## CdHgTe2 (P-4m2, #115), In dopant on a Hg site (In_Hg)
ML-r2SCAN+rVV10 with HSE06 band edges results
remark: further charges may be stable
(+/0) level relative to the valence band maximum: 0.70 eV

## interface between Re3Ti and amorphous Al2O3, with 4.5 O/nm² at the interface
ML-DFT (r2SCAN) results
remark: a learned potential made the glass; this method failed a lab check
effective work function: 4.45 eV

## Ta in Ni at 400 K
ML-DFT (r2SCAN) results
grain boundary segregation free energy: -0.52 eV

## ZnUMgP2O10 (C2/m, #12)
ML-r2SCAN+U results
effective mass (holes): 4.2 m₀

## InP/AlAs heterojunction, strained to Si (001)
ML-HSE06 + SOC results
remark: this method failed a lab check
electron barrier from InP into AlAs: 0.15 eV

## orthorhombic Sr2Sn(100) on a monoclinic As2Se3(010) substrate
ML-r2SCAN+rVV10 results
remark: this method failed a lab check
interface separation energy: 1.29 J/m2

## amorphous La6Sb31Se63
ML-r2SCAN with HSE06's shift results
remark: a learned potential made the glass; this method failed a lab check
predicted Tauc band gap: 1.44 eV

## Sn8GaCaSr4Ba6 (Amm2, #38)
ML-DFT (r2SCAN) results
predicted bandgap: 0.00 eV